Formula  Functional  Remark  Estimated Tauc optical gap [eV]
amorphous Ge$_5$Sb$_{24}$Se$_{71}$ (at.%)  ML-r2SCAN with HSE06's shift  a learned potential made the glass; this method failed a lab check  1.3
amorphous Hf38La32Zr30 oxynitride with 14% N  ML-r2SCAN with HSE06's shift  a learned potential made the glass; this method failed a lab check  3.9
amorphous Ge$_{14}$Sb$_8$Te$_{19}$Se$_{59}$ (at.%)  ML-r2SCAN with HSE06's shift  a learned potential made the glass; this method failed a lab check  1.2
amorphous SiO$_2$–Y$_2$O$_3$–CaO (90.3 mol% SiO$_2$, 7.5 mol% Y$_2$O$_3$, 2.2 mol% CaO)  ML-r2SCAN with HSE06's shift  a learned potential made the glass; this method failed a lab check  6.7
amorphous Nb$_{29}$As$_{16}$Se$_{55}$ (at.%)  ML-r2SCAN with HSE06's shift  a learned potential made the glass; this method failed a lab check  1.7
amorphous Si73Y27 oxide  ML-r2SCAN with HSE06's shift  a learned potential made the glass; this method failed a lab check  6.6
amorphous (SrO)$_{0.463}$(Ta$_2$O$_5$)$_{0.22}$(TiO$_2$)$_{0.22}$(SiO$_2$)$_{0.098}$  ML-r2SCAN with HSE06's shift  a learned potential made the glass; this method failed a lab check  4.7
amorphous N92Ta8 oxide  ML-r2SCAN with HSE06's shift  a learned potential made the glass; this method failed a lab check  4.3